Q: What does ML-DFT-r2SCAN give for SiO₂/HfO₂ (amorphous, oxide dipole layer with Sm/Be = 75/25) (remark: a learned potential made the glass; this method failed a lab check; the HfO2 is largely crystalline)?
A: The V_t shift is -0.399 V.

Task: estimate the ML-DFT-r2SCAN result for Ra₃SrBi₂O₉ in P3̄m1, No. 164.
Answer: compression modulus 101 GPa

Q: What does ML-DFT-r2SCAN give for CeHSe in P4/n?
A: The compression modulus is 66 GPa.

Q: What does ML-DFT-HSE06 give for amorphous Si61La21Sr18 oxide (remark: a learned potential made the glass)?
A: The estimated band gap (tail states included) is 5.67 eV.